A fitted model's guesses for possibly hypothetical materials (not simulated directly):

The (10-12) surface of BaLaCu2Mg2 in P-3m1 was studied in ML-r²SCAN, where its surface energy per unit area equals 0.67 J/m2.

Within ML-r²SCAN, Ta4Ir5Al (101) in #47 is found to have a surface energy per unit area of 2.57 J/m2.

Within ML-LDA, the (331) surface of Sc6Mg2CN in Fm-3m is found to have a surface energy per unit area of 1.72 J/m2.

Hf5B3 (100) in #140 was studied in ML-r²SCAN, where its surface energy per unit area equals 2.29 J/m2.

Sr3LaMn4O12 (310) in #229 was studied in ML-r²SCAN, where its surface energy per unit area equals 1.39 J/m2.

Within ML-r²SCAN, Tl2PaNpO6 (111) in #139 is found to have a surface energy per unit area of 0.65 J/m2.

Ge8Te7S (110) in #2 was studied in ML-r²SCAN+D4, where its surface energy per unit area equals 0.27 J/m2.

Within ML-r²SCAN+rVV10, Ce3TeS5 (10-12) in #157 is found to have a surface energy per unit area of 0.61 J/m2.

Within ML-r²SCAN, Fe5Al3Ge2 (001) in #63 is found to have a surface energy per unit area of 1.57 J/m2.

Within ML-r²SCAN, Cu3Mg5PdO9 (212) in #2 is found to have a surface energy per unit area of 0.97 J/m2.

CdZnSe2 (102) in #122 was studied in ML-r²SCAN, where its surface energy per unit area equals 0.40 J/m2.

Within ML-GGA-PBEsol, Ge7TeO16 (101) in #71 is found to have a surface energy per unit area of 0.67 J/m2.

Within ML-r²SCAN, SnNb3O8 (102) in #47 is found to have a surface energy per unit area of 0.65 J/m2.

MgGa2Cl8 (100) in #12 was studied in ML-r²SCAN+rVV10, where its surface energy per unit area equals 0.09 J/m2.

Hf5N6 (0001) in #164 was studied in ML-r²SCAN, where its surface energy per unit area equals 0.44 J/m2.

Within ML-r²SCAN+rVV10, InFe (10-13) in #194 is found to have a surface energy per unit area of 1.22 J/m2.